{"formula": "La4RhTe2S", "sg": "P2/m", "xc": "ML-r2SCAN+rVV10", "highest plasma frequency ωp in any direction [eV]": 2.68}
{"formula": "Pd₆Mn₅Zn", "sg": "Cmmm, orthorhombic", "xc": "ML-r²SCAN", "highest plasma frequency ωp in any direction [eV]": 3.53}
{"formula": "ZrWSn4", "sg": "C2/m", "xc": "ML-r²SCAN", "highest plasma frequency ωp in any direction [eV]": 4.71}
{"formula": "Mg₂SiW₂Au₃", "sg": "P6₃/mmc, hexagonal", "xc": "ML-r²SCAN", "highest plasma frequency ωp in any direction [eV]": 4.15}
{"formula": "SrZn4", "sg": "Cmcm", "xc": "ML-r²SCAN", "highest plasma frequency ωp in any direction [eV]": 5.49}
{"formula": "Ca₃Au₂Mg₃", "sg": "P4/m, tetragonal", "xc": "ML-r²SCAN", "highest plasma frequency ωp in any direction [eV]": 4.64}
{"formula": "Mg₆As₂Au₃N", "sg": "P6/mmm, hexagonal", "xc": "ML-r²SCAN", "highest plasma frequency ωp in any direction [eV]": 4.00}
{"formula": "Ag2SiSn4", "sg": "R-3m", "xc": "ML-r²SCAN", "highest plasma frequency ωp in any direction [eV]": 6.93}
{"formula": "W3O6(V2O7)", "sg": "Amm2", "xc": "ML-r2SCAN+rVV10", "highest plasma frequency ωp in any direction [eV]": 2.94}
{"formula": "Ta9PO2", "sg": "Amm2", "xc": "ML-r²SCAN", "highest plasma frequency ωp in any direction [eV]": 2.82}
{"formula": "Rh₂Ir₂Ti", "sg": "P-3m1, trigonal", "xc": "ML-r²SCAN", "highest plasma frequency ωp in any direction [eV]": 6.15}
{"formula": "La₆GaSb₂Te₃", "sg": "R-3m, rhombohedral", "xc": "ML-r2SCAN+rVV10", "highest plasma frequency ωp in any direction [eV]": 2.42}
{"formula": "Na₃Li₂Ge₅Au₅", "sg": "Imm2, orthorhombic", "xc": "ML-r²SCAN", "highest plasma frequency ωp in any direction [eV]": 4.84}
{"formula": "Fe₃N₂Ge", "sg": "P6₃/mmc, hexagonal", "xc": "ML-r²SCAN", "highest plasma frequency ωp in any direction [eV]": 2.73}
{"formula": "EuTa₄O₆", "sg": "P4/mmm, tetragonal", "xc": "ML-r²SCAN", "highest plasma frequency ωp in any direction [eV]": 3.34}
{"formula": "Sc₅Pt₃Ge", "sg": "P6₃/mcm, hexagonal", "xc": "ML-r²SCAN", "highest plasma frequency ωp in any direction [eV]": 3.28}